Rough figures, taken from calculations and perturbed at random

According to approximate DFT-HSE06, a V<sub>O</sub>-Cl<sub>O</sub> pair in sapphire (Al<sub>2</sub>O<sub>3</sub>) has an association energy (isolated defects minus complex) for Cl<sub>O</sub> (q = +1) + V<sub>O</sub> (q = +1) → (Cl<sub>O</sub>-V<sub>O</sub>) (q = +2) of -0.26 eV.
At the approximate DFT-HSE06 level, a F<sub>i</sub>-B<sub>Si</sub> pair in α-quartz SiO<sub>2</sub> (P3<sub>2</sub>21) (remark: B_Si–F_i(-2) is lower with its parts further apart; B_Si–F_i can rearrange into a lower defect; F_i can rearrange into a lower defect) shows an association energy (isolated defects minus complex) for B<sub>Si</sub> (q = -1) + F<sub>i</sub> (q = -1) → (B<sub>Si</sub>-F<sub>i</sub>) (q = -2) of -1.35 eV.
At the approximate DFT-HSE06 level, a H<sub>i</sub>-B<sub>Ge</sub> pair in diamond-cubic Ge shows an association energy (isolated defects minus complex) for neutral defects of 1.59 eV.
According to approximate DFT-HSE06, a Sn<sub>Si</sub>-In<sub>Si</sub> pair in diamond cubic Si (Fd-3m) has an association energy (isolated defects minus complex) for neutral defects of 0.02 eV.
At the approximate DFT-HSE06 level, an O<sub>i</sub>-Zr<sub>Y</sub> pair in C-type Y<sub>2</sub>O<sub>3</sub> shows an association energy (isolated defects minus complex) for Zr<sub>Y</sub> (q = +1) + O<sub>i</sub> (q = 0) → (Zr<sub>Y</sub>-O<sub>i</sub>) (q = +1) of 0.05 eV.
According to approximate DFT-HSE06, a Nb<sub>Zr</sub>-Ca<sub>Zr</sub> pair in monoclinic ZrO<sub>2</sub> has an association energy (isolated defects minus complex) for Fermi energy at mid-gap of 0.67 eV.
At the approximate DFT-HSE06 level, O on C's site next to a vacancy of C in 3C-SiC (F-43m) shows an association energy (isolated defects minus complex) for O<sub>C</sub> (q = +2) + V<sub>C</sub> (q = 0) → (O<sub>C</sub>-V<sub>C</sub>) (q = +2) of 1.19 eV.
At the approximate DFT-HSE06 level, P on N's site next to P on N's site in wurtzite GaN (P63mc) shows an association energy (isolated defects minus complex) for Fermi energy at mid-gap of 0.2 eV.
At the approximate DFT-HSE06 level, a S<sub>O</sub>-Hf<sub>Ga</sub> pair in β-Ga<sub>2</sub>O<sub>3</sub> (C2/m) shows an association energy (isolated defects minus complex) for Hf<sub>Ga</sub> (q = +1) + S<sub>O</sub> (q = 0) → (Hf<sub>Ga</sub>-S<sub>O</sub>) (q = +1) of -0.3 eV.
According to approximate DFT-HSE06, a Sr<sub>La</sub>-N<sub>O</sub> pair in rhombohedral LaAlO<sub>3</sub> has an association energy (isolated defects minus complex) for neutral defects of 0.97 eV.
At the approximate DFT-HSE06 level, a Se<sub>P</sub>-Cd<sub>In</sub> pair in zinc-blende InP shows an association energy (isolated defects minus complex) for Fermi energy at the valence band edge of 0.86 eV.
According to approximate DFT-HSE06, a Cu<sub>Ga</sub>-C<sub>As</sub> pair in ZB GaAs has an association energy (isolated defects minus complex) for C<sub>As</sub> (q = -1) + Cu<sub>Ga</sub> (q = -2) → (C<sub>As</sub>-Cu<sub>Ga</sub>) (q = -3) of -0.95 eV.
According to approximate DFT-HSE06, Mg on Hf's site next to a vacancy of O in HfZrO4 (Pc) (an ordered alloy) has an association energy (isolated defects minus complex) for Fermi energy at mid-gap of 1.41 eV.
At the approximate DFT-HSE06 level, a P<sub>Te</sub>-N<sub>Te</sub> pair in zinc-blende ZnTe (remark: the host may rearrange around N_Te–P_Te(+2)) shows an association energy (isolated defects minus complex) for N<sub>Te</sub> (q = -1) + P<sub>Te</sub> (q = -1) + 4 h⁺ → (N<sub>Te</sub>-P<sub>Te</sub>) (q = +2) of 0.88 eV.
At the approximate DFT-HSE06 level, Ag on Zn's site next to interstitial H in zinc-blende ZnS (F-43m) shows an association energy (isolated defects minus complex) for Ag<sub>Zn</sub> (q = -1) + H<sub>i</sub> (q = +1) → (Ag<sub>Zn</sub>-H<sub>i</sub>) (q = 0) of 0.86 eV.
According to approximate DFT-HSE06, a H<sub>i</sub>-Ag<sub>Zn</sub> pair in wurtzite ZnO has an association energy (isolated defects minus complex) for neutral defects of 2.1 eV.